MgB<sub>2</sub> (10-11)/Cu<sub>2</sub>CdSnS<sub>4</sub> (001) by ML-r2SCAN+rVV10 with HSE06 band edges (remark: this method failed a lab check) → electron barrier 0.20 eV
La<sub>3</sub>SnSi [I4/mcm, tetragonal] by ML-r²SCAN (remark: without LO-TO splitting) → highest zone-center phonon 258 cm-1